{"formula": "Ti15Ta54Te31 glass", "xc": "ML-r²SCAN with HSE06's shift", "remark": "a learned potential made the glass; this method failed a lab check", "estimated Tauc band gap [eV]": 2.30}
{"formula": "TiN(001) on B2O3(01−11) (trigonal boria structure)", "xc": "ML-r²SCAN+rVV10 with HSE06 band edges", "Schottky barrier height for electrons [eV]": 1.88}
{"formula": "a-Al2O3 with a CrPb overlayer", "xc": "ML-r2SCAN", "remark": "a learned potential made the glass", "rigid work of separation [J m⁻²]": 0.24}
{"formula": "Cl4 Cu1 H12 N2 Si11", "sg": "C2/c", "xc": "ML-r²SCAN+rVV10", "hole eff. mass [m_e]": 6.8}
{"formula": "Ga2Fe3RuO12 (gallium iron ruthenium oxide)", "sg": "C2/m", "case": "(60-1) surface plane", "xc": "ML-r2SCAN", "vacuum work function [eV]": 6.62}
{"formula": "Zr2PdB6 (zirconium palladium boride)", "sg": "Pbam", "xc": "ML-r2SCAN", "E_f [eV per atom]": -0.70}
{"formula": "Ir(001) in contact with zinc blende-structured SiC(110)", "xc": "ML-r²SCAN+rVV10", "remark": "this method failed a lab check", "work of separation [J m⁻²]": 4.56}
{"formula": "Y3Mg4Al intermetallic", "sg": "Immm", "xc": "ML-r2SCAN", "electrical resistivity at 300 K [μΩ cm]": 39.8}
{"formula": "NiPd2Te3", "sg": "Pnma", "xc": "ML-r2SCAN", "estimated band gap [eV]": 0.00}
{"formula": "Cu6NbVTe8 (copper niobium vanadium telluride)", "sg": "P-42m", "case": "vanadium antisite on the Nb site, optimal growth conditions for forming the defect", "xc": "ML-r²SCAN+rVV10 with HSE06 band edges", "remark": "further charges may be stable", "energy of defect formation with the Fermi level at the gap centre [eV]": -0.05}
{"formula": "TiW2Tc", "sg": "Pmma", "case": "(001) surface", "xc": "ML-PBEsol", "surface formation energy [J m⁻²]": 3.12}
{"formula": "Ti4VAl3", "sg": "Pmma", "xc": "ML-r2SCAN", "K_0 [GPa]": 117}
{"formula": "amorphous Al53Ta28Ge19 oxynitride with 40% N", "xc": "an ML model of a learned potential", "mass density ρ_m [g cm⁻³]": 5.09}
{"formula": "CuGaSnS4", "sg": "Cmc21", "xc": "ML-r2SCAN", "electron effective mass m* [m_e]": 0.260}
{"formula": "K2PdF6 (potassium hexafluoropalladate(IV))", "sg": "Fm-3m", "xc": "ML-HSE06", "estimated band gap [eV]": 4.60}
{"formula": "Be10 C3 Ge6 Sc2", "sg": "P63/mcm", "xc": "ML-r2SCAN", "electrical resistivity at 300 K [μΩ cm]": 23.6}